Crystal & Functional & Remark & V$_{th}$ shift [V] \\
\hline
amorphous SiO2/HfO2 with an oxide layer of 75% Ho and 25% Gd & ML-r²SCAN & a learned potential made the glass; this method failed a lab check; the HfO2 is largely crystalline & -0.37 \\